Estimates from a network trained on simulations for known or invented materials

## NiP on CdS(10-10)
ML-DFT-r2SCAN results
γ_int: 1.23 J/m²

## YPb3 contact on Si(111), with interfacial P
ML-DFT-r2SCAN results
γ_int: 0.12 J/m²

## TaB2 contact on CdSe(000-1)
ML-DFT-r2SCAN results
γ_int: 0.77 J/m²

## ZrSi2 on ZnO(0001)
ML-DFT-r2SCAN results
γ_int: -3.00 J/m²

## Nb3Pt contact on AlN(000-1)
ML-DFT-r2SCAN results
γ_int: 2.32 J/m²

## Co2P contact on ZnSe(110)
ML-DFT-r2SCAN results
γ_int: 1.47 J/m²

## LaCu2 on InP(110)
ML-DFT-r2SCAN results
γ_int: -1.40 J/m²

## Sr5Si3 contact on ZnO(0001)
ML-DFT-r2SCAN results
γ_int: -1.98 J/m²

## Ru2B3 on Si(110), with segregated Ga
ML-DFT-r2SCAN results
γ_int: 0.83 J/m²

## Hf2Au on 3C-SiC(110)
ML-DFT-r2SCAN results
γ_int: 1.47 J/m²

## VPt on β-Ga2O3(001)
ML-DFT-r2SCAN results
γ_int: 0.59 J/m²

## Hf2Ga3 contact on AlGaN2(000-1)
ML-DFT-r2SCAN results
γ_int: 0.43 J/m²

## Au3Zn contact on In2AsP(001)
ML-DFT-r2SCAN results
γ_int: 0.49 J/m²

## ErAu2 contact on Si(111)
ML-DFT-r2SCAN results
γ_int: 0.60 J/m²

## VPt2 on 6H-SiC(0001)
ML-DFT-r2SCAN results
γ_int: 1.10 J/m²

## W5Si3 contact on Si(110), with interfacial Cl
ML-DFT-r2SCAN results
γ_int: 1.23 J/m²

## ScIr on Ga2AsP(110)
ML-DFT-r2SCAN results
γ_int: 0.52 J/m²

## Mo2B on AlGaAs2(001)
ML-DFT-r2SCAN results
γ_int: 1.67 J/m²

## Sc contact on GaAs(110)
ML-DFT-r2SCAN results
γ_int: -3.14 J/m²

## Fe3N contact on Si(001)
ML-DFT-r2SCAN results
γ_int: 2.21 J/m²

## Tl on AlGaAs2(001)
ML-DFT-r2SCAN results
γ_int: 0.73 J/m²

## AuGa2 contact on Si(111)
ML-DFT-r2SCAN results
γ_int: 0.62 J/m²

## ErZn12 contact on GaN(000-1)
ML-DFT-r2SCAN results
γ_int: 1.24 J/m²

## HfRh on SiGe(001)
ML-DFT-r2SCAN results
γ_int: 0.25 J/m²

## NbCrN contact on GaAs(001)
ML-DFT-r2SCAN results
γ_int: 0.46 J/m²

## VPt2 on Ga2AsP(110)
ML-DFT-r2SCAN results
γ_int: 0.71 J/m²

## Ag3Sn contact on CdSe(0001)
ML-DFT-r2SCAN results
γ_int: 0.40 J/m²

## Yb3Ge5 contact on α-Ga2O3(0001)
ML-DFT-r2SCAN results
γ_int: -2.74 J/m²

## PdSi contact on In2AsP(001)
ML-DFT-r2SCAN results
γ_int: 0.64 J/m²

## CoSi2 contact on CdS(0001)
ML-DFT-r2SCAN results
γ_int: 1.41 J/m²

## Ti on 4H-SiC(000-1)
ML-DFT-r2SCAN results
γ_int: -1.45 J/m²

## Nb3Ir contact on GaN(0001)
ML-DFT-r2SCAN results
γ_int: 1.10 J/m²